Machine-learning estimates, not calculations

| Compound | System | Theory | Binding energy of the complex ((F_N–Cu_i)³⁺ from F_N²⁺ + Cu_i⁺, isolated defects minus complex) [eV] |
|---|---|---|---|
| wurtzite gallium(III) nitride | F_N–Cu_i center | estimated HSE06 | -0.84 |